Neural-network predictions for materials that may not exist:

Formula & Symmetry & Functional & Bulk resistivity × electron mean free path [×10⁻¹⁶ Ω m²] \\
\hline
NdInVN$_3$ & Cmcm, no. 63 & ML-r²SCAN & 50.4 \\
Ba2La6Al3 & P-62m & ML-r²SCAN & 39.6 \\
LaBa$_2$Sb & P4/mmm, no. 123 & ML-r2SCAN+rVV10 & 23.8 \\
Sr$_2$Rh$_2$As & C2/c, no. 15 & ML-r²SCAN & 74 \\
Ca$_2$Ag$_2$Ge & C2/c, no. 15 & ML-r²SCAN & 58.3 \\
RhAu3Si2 & Immm & ML-r²SCAN & 17.2 \\
MgPdZnIn$_2$ & I-4m2, no. 119 & ML-r²SCAN & 11.1 \\
Cr$_{16}$Se$_3$ & R-3m, no. 166 & ML-r2SCAN+rVV10 & 47.0 \\